Predictions of a model fitted to DFT for possibly hypothetical materials (not first-principles results):

cubic AgMgN (space group F-43m, no. 216) by ML-r2SCAN meta-GGA -> high-frequency dielectric constant 9.1
W3V/a-Al2O3 gate stack, with 2 O/nm² at the interface by ML-r2SCAN meta-GGA (remark: a learned potential made the glass; this method failed a lab check) -> effective work function of the metal on the dielectric 4.17 eV
tetragonal In(001)/cubic BaO(100) by ML-r²SCAN+rVV10 (remark: this method failed a lab check) -> work of separation 0.66 J/m²
PdCuGe (space group C2/m) by ML-r2SCAN meta-GGA -> bulk resistivity at room temperature 16.4 μΩ cm
hexagonal LiSrP (space group P63/mmc, no. 194), (0001) facet by ML-r2SCAN meta-GGA -> surface energy σ 0.83 J/m²
amorphous Te55Al30Si15 oxide by ML-r²SCAN+rVV10 (remark: a learned potential made the glass) -> density (d) 4.45 g/cm3
orthorhombic Cs2GeAs2 (space group Ibam, no. 72), (010) facet by ML-r2SCAN meta-GGA -> E_vac − E_VBM 2.38 eV
a-Ge63As21Te16 by ML-r²SCAN+D3 (remark: a learned potential made the glass) -> energy of formation (E_form) 0.02 eV per atom
Ti4N3 (space group Cmmm) by ML-r2SCAN meta-GGA -> heat of formation -1.75 eV per atom
Si0.15625Ge0.78125Sn0.0625–Si heterointerface (substrate: Ge(001)) by ML-HSE06 + SOC (remark: this method failed a lab check) -> band offset VBM(Si0.15625Ge0.78125Sn0.0625) − VBM(Si) 0.50 eV
monoclinic CaGa2Ge2O8 (space group P21/c, no. 14), Ga-on-Ca antisite by ML-HSE06 hybrid DFT (remark: further charges may be stable) -> (0/+1) defect level above the top of the valence band 3.53 eV
orthorhombic Sc5Sn (space group Cmcm, no. 63), (130) facet by ML-r2SCAN meta-GGA -> vacuum work function 3.44 eV
monoclinic YNi12Ir3Pt23 (space group P2/m, no. 10) by ML-DFT (PBEsol) -> bulk resistivity at room temperature 23.8 μΩ cm
Rh host with Sn solute at T = 900 K by ML-r2SCAN meta-GGA -> grain boundary segregation free energy -0.52 eV
amorphous Sr0.9Mg0.1O1 on Si by ML-r²SCAN with hybrid band edges (remark: a learned potential made the glass; this method failed a lab check) -> conduction band discontinuity (Sr0.9Mg0.1O1 minus Si) 0.88 eV
orthorhombic ScIrSeS2 (space group Pnma, no. 62), at 300 K by ML-r2SCAN meta-GGA -> lattice thermal conductivity κ_pure of isotopically pure material 7.0 W/m-K